Estimated by a model fitted to DFT

According to estimated HSE06, migration of the S_C–Vac_C pair in 4H-SiC (+2 charge state) has a migration barrier of 4.87 eV.